Calculated results with some random noise added

Calculations on interstitial Au, q = -1 in bixbyite Y2O3 with approximate r2SCAN yield a diffusion barrier (in all three dimensions) of 1.1 eV.
Calculations on interstitially diffusing Ti [+1] in GaP in F-43m (zinc-blende, unpaired electrons: 3) with approximate HSE06 yield an energy barrier for diffusion (excluding formation) (in all three dimensions) of 2.29 eV.